Estimated by a model fitted to DFT

Crystal; Functional; Remark; W_sep [J/m2]
CuGaSe2(110)/Na3PaF8(110) interface; estimated r²SCAN+rVV10; -; 0.36
Fd-3m LiZn(100) on Pbcm CaNb2O4(100); estimated r²SCAN+rVV10; this method failed a lab check: work of separation; 1.25
MgBr2(0001)/SrGa2Te4(110) interface; estimated r²SCAN+rVV10; -; 0.14
TiSi(110)/SiO2(001) (I-42d) interface; estimated r²SCAN+rVV10; this method failed a lab check: work of separation; 2.14
LuRh2(100)/KPrO2(10-14) interface; estimated r²SCAN+rVV10; this method failed a lab check: work of separation; 1.3
HfC(100)/GdNbO4(010) interface; estimated r²SCAN+rVV10; this method failed a lab check: work of separation; 1.26
Ti5Al2C3(0001)/ScAs(100) interface; estimated r²SCAN+rVV10; -; 3.05
Ti2InN(0001)/cubic La(111) interface; estimated r²SCAN+rVV10; -; 2.76
Y2C(0001)/FePd(101) interface; estimated r²SCAN+rVV10; -; 3.27
PtSn2(111)/Te2O5(100) interface; estimated r²SCAN+rVV10; this method failed a lab check: work of separation; 1.72
Pnnm PtGe2(101) on P42/mnm CoGa3(001); estimated r²SCAN+rVV10; -; 2.64
Bi2Ru2O7(111)/SiTe2(0001) interface; estimated r²SCAN+rVV10; -; 0.88
Pd4S(110)/ZnSiAs2(100) interface; estimated r²SCAN+rVV10; this method failed a lab check: work of separation; 2.55
P63/mmc Tl(10-10) on Fm-3m LaMg3(110); estimated r²SCAN+rVV10; -; 1.37
Mo5Si3(101)/Fe3Al2Si4(010) interface; estimated r²SCAN+rVV10; -; 3.75
YRh2(100)/TbAs(100) interface; estimated r²SCAN+rVV10; -; 2.32